Learned estimates of DFT results for real and hypothetical materials (not simulated directly):

| crystal | space group | case | theory | remark | result |
|---|---|---|---|---|---|
| Ni$_2$In$_3$(10-10)/cubic CdSe(110) contact | - | - | ML-r2SCAN+rVV10 with HSE06 band edges | this method failed a lab check | barrier height Φ$_{Bn}$ 0.02 eV |
| a-ZrO$_2$ covered by Ru$_3$Nb | - | - | ML-DFT-r2SCAN | a learned potential made the glass; this method failed a lab check | effective work function of the metal on the dielectric 4.29 eV |
| LaVAl$_2$ | P-1, triclinic | - | ML-DFT-r2SCAN | - | average linear thermal expansion coefficient at room temperature 11.4 10⁻⁶/K |
| FrCs$_2$ZrTlSe$_4$ | P2$_1$/m, monoclinic | - | ML-r2SCAN+rVV10 | - | compression modulus 15.2 GPa |
| CoSbO$_3$ | R3c, rhombohedral | - | ML-r2SCAN+U | - | modulus of rigidity 39.8 GPa |
| YCuZn | P-62m, hexagonal | - | ML-DFT-r2SCAN | - | average linear thermal expansion coefficient at room temperature 15.3 10⁻⁶/K |
| Sb$_5$Ge$_3$Ni | P6$_3$/mcm, hexagonal | nickel vacancy migration, path: the easiest | ML-r2SCAN on a learned potential's paths | - | migration energy 1.78 eV |
| LaMg$_3$Ga$_2$(21-31) surface | P6/mmm, hexagonal | - | ML-DFT-r2SCAN | - | work function Φ 3.56 eV |
| Sc$_4$Cu$_3$MoO$_{12}$(001) surface | P2$_1$/m, monoclinic | from the bulk band edges | ML-DFT-HSE06 | - | IP 7.75 eV |
| a-HfO$_2$ covered by Sr$_3$Fe | - | - | ML-DFT-r2SCAN | a learned potential made the glass | rigid work of separation 2.55 J m-2 |
| monolayer MoSSe (Se side down) on Cd(0001) | - | - | ML-r2SCAN+rVV10 | - | unrelaxed W$_{sep}$ 0.46 J m-2 |
| La(111)–Li-terminated γ-LiAlO2-structured LiAlO$_2$(101) interface | - | - | ML-r2SCAN+rVV10 with HSE06 band edges | - | barrier height Φ$_{Bn}$ 1.27 eV |
| Ba4Al4BiSb3O16 | Pnma | Ba migration by the vacancy mechanism, charge: 2, path: the easiest | ML-HSE06 on a learned potential's paths | - | migration energy 1.76 eV |
| LuFeO$_3$ | Pnma, orthorhombic | single Lu ↔ Fe site swap, charge: 0 | ML-DFT-r2SCAN | - | antisite pair formation energy (nearby sites) 2.08 eV |
| amorphous K29Te60Se11 | - | - | ML-r2SCAN+rVV10 | a learned potential made the glass | density ρ 4.95 g/cm³ |
| junction between InP and ZnCdSe (62.5% Zn), coherently strained to (001)-oriented GaAs | - | - | ML-HSE06 + SOC | this method failed a lab check | electron barrier from InP into Zn$_{0.625}$Cd$_{0.375}$Se -0.02 eV |